At the ML-HSE06 level, C5H5CoN5O3 in P-1, no. 2 shows an estimated band gap of 3.33 eV.
At the ML-HSE06 level, ZnCoMnSe4 (zinc cobalt manganese selenide) in P4122, no. 91 shows an estimated band gap of 0.00 eV.